Surrogate-model predictions

formula & theory & remark & work of separation [J/m²] \\
\hline
zinc silicon nitride (100)/silver aluminate (11$\bar{2}$0) interface & surrogate r2SCAN+rVV10 & - & 2.2 \\
hexagonal niobium nitride (10$\bar{1}$0)/chromium aluminum carbide (0001) interface & surrogate r2SCAN+rVV10 & - & 3.9 \\
R-3m KNdS2(0001) on P-3m1 MgO2H2(0001) & surrogate r2SCAN+rVV10 & - & 0.3 \\
scandium antimonide (100)/rubidium azide (001) interface & surrogate r2SCAN+rVV10 & this method failed a lab check: work of separation & 0.5 \\
tin (101)/niobium diarsenide (001) interface & surrogate r2SCAN+rVV10 & - & 2 \\
Pm-3m FeCo(110) on Fm-3m K2SnCl6(110) & surrogate r2SCAN+rVV10 & this method failed a lab check: work of separation & 0.8 \\
Pmn21 WTe2(001) on F-43m LiAlSi(110) & surrogate r2SCAN+rVV10 & this method failed a lab check: work of separation & 0.3 \\
Pmmn Cu3Ge(001) on Pnma MoGe2(100) & surrogate r2SCAN+rVV10 & - & 2.4 \\